# Learned estimates of DFT results for possibly hypothetical materials (not first-principles results)

We ran ML-r2SCAN+U on CsZrBr6 (C2) and found that its enthalpy of formation is -1.5 eV/atom. When ScPt3 in contact with Si (001) is calculated with ML-r2SCAN with HSE06 band edges (remark: this method failed a lab check), the n-type Schottky barrier is 0.5 eV. We ran ML-r2SCAN on the (0001) surface of AlInRu3Rh3 (P-31m) and found that its workfunction is 4.6 eV. We ran ML-r2SCAN+rVV10 on the RbF(H2O)2 bilayer (remark: this method failed a lab check) and found that its work of separation W_sep is 0.55 J m⁻².